These calculated values have been blurred a little, so none is exact

[approximate HSE06] HfO2 (Pca21), extra H atom between lattice sites and Ta substituting for Hf side by side: thermodynamic charge transition level (0/-1) from the valence band = 4.3 eV
[approximate r2SCAN] wurtzite AlN, Fe_int(+2) (remark: At the highest saddle the closed shell isn't the lowest electronic state; If the spin changes on the way, to 4 unpaired electrons, the barrier in r2SCAN could be as low as 1.30 eV; In HSE06 the form with 4 unpaired electrons is 0.10 eV lower, and its own barrier is 1.11 eV; If the spin changes on the way, to 2 unpaired electrons, the barrier in r2SCAN in the smaller cell could be as low as 1.97 eV): energy barrier for diffusion (excluding formation) (within the (0 0 1) plane) = 3.33 eV